This document contains no calculations or measurements, only machine-learned estimates of what each named method would give. Some random noise has been added.

For Si (Fd-3m) containing Sb on the Si sublattice and a single C atom replacing Si as nearest neighbours, the binding energy (cost of moving the two defects far apart, all species neutral) expected from ML-predicted HSE06 is about 0.3 eV.
Note that the ML-predicted r2SCAN segregation energy (negative when the best interface site is more stable than a site inside the semiconductor) for a single Fe interstitial at an interface site in the Cd/Si(110) stack (remark: an idealized interface) is about -1.0 eV.
ML-predicted r2SCAN+rVV10 puts the relaxed work of separation (impurity left on the energetically preferred surface) for Zn(0001)/CrB-type TaB(111) with a sheet density of 3.7e14 C atoms per cm² between film and substrate (remark: this method has passed no lab check, and failed one on pairs that react) at 2.0 J/m².
This section concerns substitutional B on the Si site at the interface of SiGe(001) with an overlayer of amorphous Ti0.8B0.2O1.63N0.18 (remark: an idealized interface; a learned potential made the glass), whose dopant segregation energy (best interface site relative to the semiconductor interior, negative if the interface is preferred) in ML-predicted r2SCAN is 0.0 eV.
Here the relaxed work of separation (impurity left on the energetically preferred surface) for Na(110) in contact with rock salt-type TaN(001) across an interface containing O at a coverage of 1.33 ML (remark: not checked against measurements) is given by ML-predicted r2SCAN as 2.5 J/m2.
ML-predicted r2SCAN puts the relaxed separation work (lower of the values for leaving the impurity on the film or on the substrate) for a layer of Au(001) on a substrate of FeB-type TiSi(110) with Cl at a dose of 9.0e14 cm^-2 sandwiched between them (remark: not checked against measurements) at about 0.2 J/m².
For the energy of segregation (dopant at the optimal interface site minus dopant in the semiconductor) for a substitutional Be atom at the boundary between Si(001) and a film of amorphous Sn0.6Zn0.4O1.6 (remark: an idealized interface; a learned potential made the glass), the ML-predicted r2SCAN value is -1.4 eV.
Applied to a single Au atom replacing Zn and the Zr_i defect side by side in ZnSe (F-43m), ML-predicted HSE06 gives the pair binding energy (energy of the isolated neutral defects minus that of the neutral pair) as 3.54 eV.
The table lists the ML-predicted r2SCAN separation energy per unit area (after relaxation, impurity kept on the side that minimizes the energy) for the Au(001)/rutile-type IrO2(110) interface with an amount of H equivalent to 2/3 ML (remark: not checked against measurements) as about 0.6 J/m2.
The entry for a single Sc interstitial at the interface between PtIn2 (relaxed from COD 9009697) and Ge(110) (remark: an idealized interface) records the ML-predicted r2SCAN segregation energy (energy change on moving the dopant from inside the semiconductor to its most stable interface site) as -2.7 eV.
For the Sb_Si substitutional defect at the interface that Si(001) forms with ScNiSi (relaxed from COD 1523283) (remark: an idealized interface), the segregation energy (dopant energy at the best interface site minus that inside the semiconductor) expected from ML-predicted r2SCAN is about -0.83 eV.
Based on ML-predicted r2SCAN+rVV10, the relaxed separation work (lower of the values for leaving the impurity on the film or on the substrate) for Sn(100) on B-ended aluminium diboride-type ScB2(11-21) with a sheet density of 2.9e14 O atoms per cm² where the two meet (remark: this method has passed no lab check, and failed one on pairs that react) is estimated at about 1.6 J/m2.
[ML-predicted HSE06] The defect binding energy (pair and separate parts all uncharged, positive means bound) for the first-neighbour pair formed by Ni substituting for Y and the Bi_O substitutional defect in bixbyite Y2O3 is 3.8 eV.
Applied to Cr substituting for Ga directly beside N at a site normally held by Sb in GaSb, ML-predicted HSE06 gives the pair binding strength (energy by which the neutral pair lies below its separate neutral constituents) as about 1.2 eV.
Entry for a substitutional Sb atom at the interface of YIn on Ge(110) (remark: an idealized interface): ML-predicted r2SCAN segregation energy (minimum dopant energy over interface sites minus its energy within the semiconductor) = -0.9 eV.
Next is vanadium at an interstitial site taken up by a single Zn vacancy in ZnS, where ML-predicted HSE06 puts the neutral-state binding energy at 6.5 eV.
